Estimates for ideal, clean interfaces

crystal; theory; remark; result
Sr(001) on NbC(110) (rock salt structure); estimated r2SCAN+rVV10; this method has passed no lab check, and failed one on pairs that react; interface separation energy 2.4 J/m²
hexagonal magnesium diboride (10-11)/hexagonal cadmium selenide (10-10) stack; estimated r2SCAN+rVV10; this method failed a lab check: work of separation; work of separation per unit area 1.1 J/m²
trigonal germanium dioxide (10-10)/orthorhombic lanthanum indate (110) stack; estimated r2SCAN+rVV10; -; work of separation per unit area 2.2 J/m²
Ti-terminated orthorhombic perovskite-structured calcium titanate (010) covered by nickel (111); estimated r2SCAN+rVV10; this method failed a lab check: a work of adhesion's change between two substrates; interface separation energy 1.5 J/m²
Im-3m Fe(110) on P-6m2 NbN(10-11); estimated r2SCAN+rVV10; -; work of separation per unit area 4 J/m²
orthorhombic nickel germanide (101)/tetragonal protactinium (110) stack; estimated r2SCAN+rVV10; -; work of separation per unit area 3.6 J/m²
P21/c MoO2(010) on Fm-3m Al(100); estimated r2SCAN+rVV10; -; work of separation per unit area 2.5 J/m²
rhombohedral PtCoO2 (01-12)/tetragonal magnesium germanium arsenide (100) stack; estimated r2SCAN+rVV10; this method failed a lab check: work of separation; work of separation per unit area 1.5 J/m²
Pm-3m NdHg(110) on P4/nmm BiOBr(001); estimated r2SCAN+rVV10; this method failed a lab check: work of separation; work of separation per unit area 0.7 J/m²
cubic strontium sulfide (100)/orthorhombic SrN6 (001) stack; estimated r2SCAN+rVV10; -; work of separation per unit area 0.4 J/m²
tetragonal Nb5Ge3 (110)/tetragonal Ti3Ge (110) stack; estimated r2SCAN+rVV10; -; work of separation per unit area 4.1 J/m²
cubic PrCd (110)/tetragonal terbium oxytelluride (103) stack; estimated r2SCAN+rVV10; this method failed a lab check: work of separation; work of separation per unit area 1.4 J/m²
hexagonal NbAu2 (10-10)/cubic niobium (100) stack; estimated r2SCAN+rVV10; -; work of separation per unit area 4.3 J/m²
hexagonal tantalum disulfide (0001)/hexagonal Y5Ge3 (0001) stack; estimated r2SCAN+rVV10; -; work of separation per unit area 2.4 J/m²
hexagonal aluminum nitride (0001)A/monoclinic manganese phosphorus trisulfide (001) stack; estimated r2SCAN+rVV10; -; work of separation per unit area 1.1 J/m²
orthorhombic scandium monosilicide (010)/cubic lanthanum hafnate (110) stack; estimated r2SCAN+rVV10; this method failed a lab check: work of separation; work of separation per unit area 1.4 J/m²
R-3 Y6WO12(01-12) on R-3m RbTmS2(10-11); estimated r2SCAN+rVV10; -; work of separation per unit area 1.1 J/m²
Pnma MoO3(100) on R-3m RbHoS2(11-20); estimated r2SCAN+rVV10; -; work of separation per unit area 0.5 J/m²
P21/c MoO2(010) on P42/mbc SeO2(100); estimated r2SCAN+rVV10; this method failed a lab check: work of separation; work of separation per unit area 1 J/m²
orthorhombic SrCaSn (100)/monoclinic magnesium tungstate (010) stack; estimated r2SCAN+rVV10; -; work of separation per unit area 0.9 J/m²
hexagonal nickel nitride (0001)/cubic silicon (111) stack; estimated r2SCAN+rVV10; this method failed a lab check: work of separation; work of separation per unit area 3.9 J/m²
cubic HfMo2 (100)/hexagonal Ta2AlC (0001) stack; estimated r2SCAN+rVV10; -; work of separation per unit area 5 J/m²
trigonal Sb2Te (0001)/cubic aluminum phosphide (111)A stack; estimated r2SCAN+rVV10; this method failed a lab check: work of separation; work of separation per unit area 0.9 J/m²
orthorhombic Pd7Se4 (010)/hexagonal yttrium disilicide (11-20) stack; estimated r2SCAN+rVV10; -; work of separation per unit area 2.6 J/m²